Output of a DFT surrogate for possibly hypothetical materials (not calculations)

| Formula | Space group | Method | Remark | Result |
|---|---|---|---|---|
| MgSiTeO6 | P-31c, trigonal | ML-r2SCAN meta-GGA | - | me* 0.50 m_0 |
| Y3CuSn | C2/c, monoclinic | ML-r2SCAN meta-GGA | - | plasma frequency 1.79 eV |
| (31-3) Hf3TaTi3GaN7 surface | C2/m, monoclinic | ML-RPBE | - | RPBE ΔE_ads(*O) -1.25 eV |
| ZnO(10−10) (wurtzite type) covered by Al(001) | - | ML-r2SCAN+rVV10 with HSE06 band edges | - | n-type Schottky barrier height -0.40 eV |
| Mo3La gate electrode on amorphous ZrO2, interfacial oxygen 7 nm⁻² | - | ML-r2SCAN meta-GGA | a learned potential made the glass | unrelaxed interfacial separation energy per unit area 3.28 J/m2 |
| Ba2Au4Ag3In | P-4m2, tetragonal | ML-r2SCAN meta-GGA | - | incompressibility 63 GPa |
| glassy 48.1B2O3·51.9BaO | - | ML-r2SCAN with HSE06's shift | a learned potential made the glass; this method failed a lab check | predicted Eg (Tauc) 6.19 eV |
| Mg8Hg7SnTe4Se12 | P1, triclinic | ML-DD-RSH-CAM with spin-orbit coupling | - | predicted energy band gap 1.14 eV |